Surrogate-model predictions for possibly hypothetical materials (not simulated directly)

P42/mnm SnO2(110) on Fm-3m Rh2P(110)
functional: ML-r²SCAN+rVV10
remark: this method failed a lab check
work per unit area to separate the interface into two free surfaces: 1.62 J/m^2

film of Ni3C(10-14) [R-3c] on MgAl2C2(10-11) [P-3m1]
functional: ML-r²SCAN+rVV10
remark: this method failed a lab check
work per unit area to separate the interface into two free surfaces: 2.96 J/m^2

P4/nmm HfSiS(001) on Fm-3m LaN(100)
functional: ML-r²SCAN+rVV10
remark: this method failed a lab check
work per unit area to separate the interface into two free surfaces: 0.69 J/m^2

film of NbN(100) [Fm-3m] on PtSb(10-10) [P6_3/mmc]
functional: ML-r²SCAN+rVV10
remark: this method failed a lab check
work per unit area to separate the interface into two free surfaces: 1.23 J/m^2